Learned estimates of DFT results for possibly hypothetical materials (not simulated directly):

## amorphous Co86Ta5W9
ML-r2SCAN results
remark: a learned potential made the glass
formation energy: 0.2 eV/atom

## Mg2Zr8Ag3SnIr [P2/m]
ML-r2SCAN results
bulk modulus: 101 GPa